Predictions of a model fitted to DFT for known or invented materials (not first-principles results)

GaN with a Ta0.9Be0.1O2.01N0.22 overlayer | ML-r2SCAN with hybrid band edges (remark: a learned potential made the glass; this method failed a lab check) | electron barrier: 1.06 eV
amorphous Si0.6Sn0.4O2 on monolayer MoSe2 | ML-r2SCAN with hybrid band edges (remark: a learned potential made the glass; this method failed a lab check) | electron barrier: -0.02 eV
amorphous Ge0.9Nb0.1O2.05 on SiGe | ML-r2SCAN with hybrid band edges (remark: a learned potential made the glass; this method failed a lab check) | electron barrier: 1.04 eV
4H-SiC with a Mg0.8Ga0.2O1.1 overlayer | ML-r2SCAN with hybrid band edges (remark: a learned potential made the glass; this method failed a lab check) | electron barrier: -0.40 eV
1L MoTe2 with a Nb0.6Zr0.4O2.3 overlayer | ML-r2SCAN with hybrid band edges (remark: a learned potential made the glass; this method failed a lab check) | electron barrier: 0.14 eV
3C-SiC with a Ga0.6Al0.4O1.5 overlayer | ML-r2SCAN with hybrid band edges (remark: a learned potential made the glass; this method failed a lab check) | electron barrier: 0.61 eV
Si with a Ta0.7Dy0.3O2.2 overlayer | ML-r2SCAN with hybrid band edges (remark: a learned potential made the glass; this method failed a lab check; 4f levels left out) | electron barrier: 0.91 eV
amorphous Nb0.9In0.1O2.4 on 4H-SiC | ML-r2SCAN with hybrid band edges (remark: a learned potential made the glass; this method failed a lab check) | electron barrier: -0.22 eV
4H-SiC with a Sc0.6Zr0.4O1.7 overlayer | ML-r2SCAN with hybrid band edges (remark: a learned potential made the glass; this method failed a lab check) | electron barrier: 0.46 eV
1L MoS2 with a Sr2Ta2O7 overlayer | ML-r2SCAN with hybrid band edges (remark: a learned potential made the glass; this method failed a lab check) | electron barrier: 3.09 eV
3C-SiC with a Ca2Nb2O7 overlayer | ML-r2SCAN with hybrid band edges (remark: a learned potential made the glass; this method failed a lab check) | electron barrier: 1.74 eV
InAs with a Ga2Sr2O5 overlayer | ML-r2SCAN with hybrid band edges (remark: a learned potential made the glass; this method failed a lab check) | electron barrier: 2.41 eV